Approximate values: calculated results with some random noise added.

Modelling Mg on Ga's site next to Te on As's site in zinc-blende GaAs (F-43m) with approximate HSE06, one finds that the E$_b$ (neutral defects, energy released on pairing) is about 1.77 eV.
The short answer is that the approximate HSE06 E$_b$ (neutral defects, energy released on pairing) for a pair made of an O dopant on a N site and a B dopant on a Si site (O$_\text{N}$–B$_\text{Si}$) in beta-silicon nitride (#176) (remark: the host may rearrange around O_N(0)) is about 5.53 eV.
The E$_b$ (neutral defects, energy released on pairing) for a pair made of a Sc dopant on a Mg site and a Na dopant on a Mg site (Sc$_\text{Mg}$–Na$_\text{Mg}$) in rock-salt magnesium oxide, according to approximate HSE06, is 6.40 eV.
[approximate HSE06] The E$_b$ (neutral defects, energy released on pairing) for a pair made of a C-on-Si antisite defect and an As dopant on a Si site (C$_\text{Si}$–As$_\text{Si}$) in 4H-silicon carbide is 0.4 eV.
For a pair made of a Ti dopant on a Zr site and a Ga dopant on a Zr site (Ti$_\text{Zr}$–Ga$_\text{Zr}$) in monoclinic zirconia, we find the approximate HSE06 E$_b$ (neutral defects, energy released on pairing) to be 0.03 eV.
Within approximate HSE06, the E$_b$ (neutral defects, energy released on pairing) for a pair made of a Ti dopant on a Mg site and a Ga dopant on a Mg site (Ti$_\text{Mg}$–Ga$_\text{Mg}$) in cubic magnesium oxide (#225) comes to 0.57 eV.
